Estimated by a model fitted to DFT

{"compound": "GaSb", "space_group": "F-43m", "system": "Mn in interstitial configuration, q = +2, zinc-blende", "method": "ML-estimated HSE06", "migration enthalpy [eV]": 0.62}
{"compound": "β-Si3N4", "system": "C interstitial [-2]", "method": "ML-r2SCAN", "migration barrier [eV]": 1.01}
{"compound": "diamond", "system": "As_int [-1]", "method": "surrogate r2SCAN", "long-range migration barrier [eV]": 4.99}
{"compound": "GaP", "space_group": "F-43m", "system": "migration of interstitial Ta, zinc-blende, charge +3", "method": "ML-predicted r2SCAN", "migration enthalpy [eV]": 1.69}
{"compound": "zinc-blende AlAs", "system": "diffusing W interstitials carrying total charge 0", "method": "estimated HSE06", "migration energy [eV]": 1.72}
{"compound": "3C-SiC", "system": "Zn_C bound to a nearest-neighbour C vacancy carrying total charge +2", "method": "ML-estimated r2SCAN", "migration barrier [eV]": 5.16}
{"compound": "LaAlO3", "system": "interstitial Sb atoms [+1], rhombohedral", "method": "ML-predicted r2SCAN", "activation energy for migration [eV]": 1.07}
{"compound": "HfO2", "system": "+2 state of diffusing Cr interstitials, monoclinic", "method": "ML-predicted r2SCAN", "activation energy for migration [eV]": 2.79}
{"compound": "YOF", "space_group": "R-3m", "system": "As hopping via vacancies, rhombohedral, on Y's site, paired with a vacancy of Y, charge -1", "method": "estimated HSE06", "kinetic barrier to long-range diffusion [eV]": 3.18}
{"compound": "InGaAs2", "space_group": "P-4m2", "system": "Ti in interstitial configuration [0], ordered zinc-blende", "method": "ML-estimated r2SCAN", "kinetic barrier to long-range diffusion [eV]": 0.76}
{"compound": "AlN", "space_group": "P63mc", "system": "interstitially diffusing Bi carrying total charge 0, wurtzite", "method": "surrogate r2SCAN", "migration barrier [eV]": 1.26}
{"compound": "MgO", "space_group": "Fm-3m", "system": "Cl_O with a neighbouring V_O in the +1 charge state, rock-salt", "method": "ML-HSE06", "migration barrier [eV]": 4.82}